Machine-learning estimates

We ran ML-r2SCAN+rVV10 on a-In<sub>0.77</sub>Sn<sub>0.13</sub>Zr<sub>0.1</sub>O<sub>1.615</sub> (remark: a learned potential made the glass) and found that its elastic modulus (E) is 113 GPa. When the (111) facet of titanium aluminum silicide (Ti<sub>20</sub>Al<sub>3</sub>Si<sub>9</sub>) in Pm, No. 6 is calculated with ML-r2SCAN, the work function φ is 3.90 eV. When a Cl-for-O substitution (Cl<sub>O</sub>) in calcium metatantalate (CaTa<sub>2</sub>O<sub>6</sub>) in P-31m, No. 162 (under the most favorable growth conditions for the defect) is calculated with ML-r2SCAN with HSE06 band edges (remark: further charges may be stable), the ΔH<sub>f</sub> (E<sub>F</sub> = E<sub>VBM</sub> + E<sub>g</sub>/2) is 0.29 eV. We ran ML-r2SCAN+rVV10 on I41md NbAs(103) on Cmce LaOS(201) (remark: this method failed a lab check) and found that its work of separation W<sub>sep</sub> is 1.05 J m-2. When NaCeP2O7 in Pnma is calculated with ML-r2SCAN+U and PBEsol+U, the ε<sub>s</sub> is 9.1. When the (100) BaBS<sub>3</sub> surface in P1, No. 1 (from the bulk band edges) is calculated with ML-HSE06, the ionization potential (IP) is 5.65 eV. We ran ML-r2SCAN with HSE06's shift on a-B<sub>0.52</sub>Si<sub>0.41</sub>Li<sub>0.07</sub>O<sub>1.635</sub> (remark: a learned potential made the glass; this method failed a lab check) and found that its estimated Tauc gap is 7.96 eV. When La3Au4Li2 in C2/m is calculated with ML-r2SCAN, the unscreened plasma frequency is 3.37 eV. When monolayer ZrS2 on VN(100) is calculated with ML-r2SCAN+rVV10, the unrelaxed interfacial cleavage energy is 0.86 J m-2. We ran ML-r2SCAN on monosodium cyanamide (NaCN<sub>2</sub>H) in Pbcm, No. 57 and found that its average electron effective mass is 0.67 mₑ. When a-SiAlBO<sub>x</sub>N<sub>y</sub> (Si:Al:B = 58:25:17, O:N = 70:30) is calculated with ML-r2SCAN+rVV10 (remark: a learned potential made the glass), the density is 2.58 g/cm^3. When the (102) facet of tantalum beryllium boride (Ta<sub>4</sub>BeB<sub>3</sub>) in Amm2, No. 38 is calculated with ML-r2SCAN, the work function φ is 4.57 eV. When Ba<sub>2</sub>RhAu intermetallic in P2<sub>1</sub>/m, No. 11 is calculated with ML-r2SCAN, the unscreened plasma frequency is 1.59 eV. When a Li-for-Mg substitution (Li<sub>Mg</sub>) in Ba<sub>2</sub>MgGe<sub>2</sub>O<sub>7</sub> in P-42<sub>1</sub>m, No. 113 is calculated with ML-HSE06 (remark: further charges may be stable), the transition level ε(0/-1) measured from the VBM is 1.09 eV. We ran ML-r2SCAN+rVV10 on C<sub>24</sub>H<sub>37</sub>MgCl<sub>4</sub>O<sub>10</sub> in P-1, No. 2 and found that its formation enthalpy is -0.46 eV per atom. When the (0001) Ni<sub>5</sub>O<sub>4</sub>Se surface in P6<sub>3</sub>/mmc, No. 194 is calculated with ML-r2SCAN, the ionization potential (IP) is 5.65 eV. We ran ML-r2SCANh on Zn32Ta15SbO72 in P3 and found that its estimated VBM–CBM gap is 4.48 eV. When a-Sb<sub>0.37</sub>Te<sub>0.63</sub> is calculated with ML-r2SCAN+D3 (remark: a learned potential made the glass), the estimated band gap excluding tail states is 0.92 eV. When amorphous Zr85Pb15 oxide is calculated with ML-r2SCAN with HSE06's shift (remark: a learned potential made the glass; this method failed a lab check), the estimated Tauc gap is 4.27 eV. We ran ML-r2SCAN on manganese palladium indium antimonide (Mn<sub>2</sub>Pd<sub>4</sub>InSb) in R-3m, No. 166 and found that its estimated VBM–CBM gap is 0.00 eV. We ran ML-r2SCAN+rVV10 with HSE06 band edges on the aluminum nitride (10-10) (P6<sub>3</sub>mc)/zinc cyanamide (110) (I-42d) interface and found that its valence band offset E<sub>v</sub>(AlN) − E<sub>v</sub>(ZnCN<sub>2</sub>) is 0.02 eV. When the (101) facet of dysprosium rhenium phosphide (DyReP<sub>2</sub>) in Pnma, No. 62 is calculated with ML-r2SCAN, the work function φ is 3.46 eV. We ran ML-r2SCAN on LaAs<sub>3</sub>O<sub>9</sub> in P6<sub>3</sub>/m, No. 176 and found that its isotopically pure average lattice thermal conductivity at 300 K (r2SCAN, BTE) is 1.44 W/m-K. When MgAu(100) (Pm-3m) deposited on CdZnTe<sub>2</sub>(100) (P-4m2) [zincblende (110)] is calculated with ML-r2SCAN+rVV10 (remark: this method failed a lab check), the work of separation W<sub>sep</sub> is 0.99 J m-2.